Machine-learning estimates, not calculations

crystal; space group; system; functional; result
gallium arsenide; -; (Li(i)–Se(As)) defect complex; estimated hybrid DFT (HSE06); binding energy (positive if they attract) (Fermi level at the valence band's top) -0.42 eV
ferroelectric orthorhombic hafnium oxide; -; (Li(i)–Mg(Hf)) defect complex; ML-estimated hybrid DFT (HSE06); binding energy (positive if they attract) (Fermi level at mid-gap) 1.04 eV
baddeleyite (zirconia); -; (Ti(Zr)–Ba(Zr)) defect complex; surrogate hybrid DFT (HSE06); binding energy (positive if they attract) (Ba_Zr(0) + Ti_Zr(0) → Ba_Zr–Ti_Zr(0)) 1.01 eV
α-alumina; R-3c, No. 167; (Ga(Al)–Fe(Al)) defect complex; surrogate hybrid DFT (HSE06); binding energy (positive if they attract) (Fermi level at mid-gap) 0 eV
4H-SiC; P63mc; Pt on Si's site next to interstitial F; estimated hybrid DFT (HSE06); binding energy (positive if they attract) (Pt_Si(0) + F_i(-1) → Pt_Si–F_i(-1)) 0.77 eV
diamond cubic Si; Fd-3m; N on Si's site next to interstitial Na; ML-hybrid DFT (HSE06); binding energy (positive if they attract) (N_Si(-1) + Na_i(+1) → N_Si–Na_i(0)) 1.16 eV
β-gallium oxide; C2/m, No. 12; (Hf(Ga)–Fe(Ga)) defect complex; ML-estimated hybrid DFT (HSE06); binding energy (positive if they attract) (Fermi level at mid-gap) 0.06 eV
α-quartz SiO2; P3221; F on O's site next to Si on O's site; ML-estimated hybrid DFT (HSE06); binding energy (positive if they attract) (F_O(+1) + Si_O(+2) → F_O–Si_O(+3)) -0.98 eV